At the ML-DFT (r2SCAN) level, amorphous SiO2/HfO2 with an oxide layer of 75% Pa and 25% Nb (remark: a learned potential made the glass; this method failed a lab check; the HfO2 is largely crystalline) shows a ΔVT of -0.199 V.
At the ML-DFT (r2SCAN) level, amorphous SiO2/HfO2 with an oxide layer of 75% Na and 25% Ge (remark: a learned potential made the glass; this method failed a lab check; the HfO2 is largely crystalline) shows a ΔVT of -1.225 V.
At the ML-DFT (r2SCAN) level, a-SiO2/(Gd,Y)Ox/a-HfO2 (Gd:Y = 75:25 in the interlayer) (remark: a learned potential made the glass; this method failed a lab check; the HfO2 is largely crystalline) shows a ΔVT of -0.439 V.
At the ML-DFT (r2SCAN) level, a-SiO2/(La,Ga)Ox/a-HfO2 (La:Ga = 75:25 in the interlayer) (remark: a learned potential made the glass; this method failed a lab check; the HfO2 is largely crystalline) shows a ΔVT of -0.517 V.
At the ML-DFT (r2SCAN) level, amorphous SiO2/HfO2 with an oxide layer of 75% Nd and 25% Y (remark: a learned potential made the glass; this method failed a lab check; the HfO2 is largely crystalline) shows a ΔVT of -0.545 V.
At the ML-DFT (r2SCAN) level, amorphous SiO2/HfO2 with an oxide layer of 50% Eu and 50% W (remark: a learned potential made the glass; this method failed a lab check; the HfO2 is largely crystalline) shows a ΔVT of -0.291 V.
At the ML-DFT (r2SCAN) level, a-SiO2/(U,Sn)Ox/a-HfO2 (U:Sn = 75:25 in the interlayer) (remark: a learned potential made the glass; this method failed a lab check; the HfO2 is largely crystalline) shows a ΔVT of -0.193 V.
At the ML-DFT (r2SCAN) level, a-SiO2/(Ga,Pb)Ox/a-HfO2 (Ga:Pb = 75:25 in the interlayer) (remark: a learned potential made the glass; this method failed a lab check; the HfO2 is largely crystalline) shows a ΔVT of -0.269 V.